# Surrogate-model predictions for known or invented materials (not simulated directly)

tetragonal SnO2(100)/palmierite-type Ba3V2O8(0001) | ML-r2SCAN+rVV10 with HSE06 band edges | E_v(film) - E_v(substrate): -2.67 eV
4H SiC(10-10)/cubic KZnF3(100), fit 2 | ML-r2SCAN+rVV10 with HSE06 band edges | E_v(film) - E_v(substrate): 2.85 eV
orthorhombic SrH2(100)/cubic RbI(100) | ML-r2SCAN+rVV10 with HSE06 band edges | E_v(film) - E_v(substrate): 0.97 eV
orthorhombic Ba3P4(110)/trigonal Sm2O2S(01-11) | ML-r2SCAN+rVV10 with HSE06 band edges (remark: 4f levels left out) | E_v(film) - E_v(substrate): 1.98 eV
orthorhombic CuSbS2(001)/tetragonal InGaSb2(100) [zincblende (110)] | ML-r2SCAN+rVV10 with HSE06 band edges | E_v(film) - E_v(substrate): -0.88 eV
M-LiTa3O8(110)/stannite Cu2CdSnTe4(101) | ML-r2SCAN+rVV10 with HSE06 band edges | E_v(film) - E_v(substrate): -4.07 eV
F-43m CdSe(100) on Cc Cu2SiS3(010) | ML-r2SCAN+rVV10 with HSE06 band edges | E_v(film) - E_v(substrate): -0.25 eV
α-NdB3O6(10-1)/tetragonal CuInS2(110) | ML-r2SCAN+rVV10 with HSE06 band edges (remark: 4f levels left out) | E_v(film) - E_v(substrate): -2.71 eV